Compound & Symmetry & Theory & Reflectance at the dip [%] \\
\hline
FeRhO2 & R-3m & ML-DFT-r2SCAN & 41.0 \\